Estimates, from a fitted model

ML-estimated polycrystalline shear modulus [GPa]:
cubic ZnSiNi2Sb2 (F-43m): 43
Al0.8Co6.32W0.8096Tc0.0704: 100
Fe0.98Ni0.02: 78
C2SiZr3: 120
intermetallic Sn2MgSm2: 39
P(As2Cu3)2: 34
scandium bromide (ScBr3): 10
zinc magnesium manganese oxide (Zn1.9Mg0.1Mn3O8): 64
ScTa4N3: 140
CaNi(CO3)2: 51
orthorhombic hafnium copper oxide (HfCu2O4) (Pnma): 61
TeC: 17
hexagonal intermetallic Al0.5Cd0.5 (P6_3/mmc): 19
lead bromide (PbBr4): 4.9
RbCa3Ru2F15: 20
Ta2AlN: 110